Zn₀.₅Cr₀.₅O₂ is characterized by an ML-estimated high-frequency permittivity of 4.79.